Estimates from a network trained on simulations for materials that may not exist

With ML-r2SCAN meta-GGA, we obtain for the (103) surface plane of Rh3Ga2Sn in P4/mmm, #123 a γ_surf of 1.11 J/m^2. Calculations on the (001) surface plane of SnCu8In7Se8S8 in P2_12_12_1, #19 with ML-r2SCAN meta-GGA yield a γ_surf of 0.43 J/m^2. Calculations on the (116) surface plane of InGaAlSb3 in Imm2, #44 with ML-r2SCAN+rVV10 yield a γ_surf of 0.66 J/m^2. With ML-r2SCAN meta-GGA, we obtain for the (130) surface plane of Ni5Te2O3 in Cmcm, #63 a γ_surf of 0.40 J/m^2.